Estimated by a model fitted to DFT

ML-predicted HSE predicts that lithium replacing hafnium complexed with lanthanum replacing hafnium in m-HfO2 (remark: shallow levels aren't counted) has a transition level above valence band (-1/-2) of 1.42 eV.
surrogate HSE gives oxygen replacing carbon complexed with chlorine replacing carbon in 3C-SiC (space group F-43m, no. 216) (remark: shallow levels aren't counted) a transition level above valence band (+2/+1) of 1.75 eV.
ML-predicted HSE predicts that As on Al's site next to interstitial K in θ-Al2O3 (space group C2/m) (remark: shallow levels aren't counted) has a transition level above valence band (+1/-1) of 5.02 eV.
ML-predicted HSE gives interstitial cobalt complexed with carbon replacing gallium in GaN (remark: shallow levels aren't counted) a transition level above valence band (+3/+2) of 1.01 eV.
ML-predicted HSE predicts that interstitial sodium complexed with arsenic replacing oxygen in baddeleyite (ZrO2) (remark: shallow levels aren't counted) has a transition level above valence band (+4/+2) of 2.02 eV.
ML-predicted HSE predicts that sulfur replacing nitrogen complexed with phosphorus replacing silicon in beta-Si3N4 (remark: shallow levels aren't counted) has a transition level above valence band (-2/-4) of 5.49 eV.
surrogate HSE gives yttrium replacing hafnium complexed with tantalum replacing zirconium in HfZrO4 (space group Pc, no. 7) (ordered arrangement of the alloy atoms) (remark: shallow levels aren't counted) a transition level above valence band (0/-1) of 4.86 eV.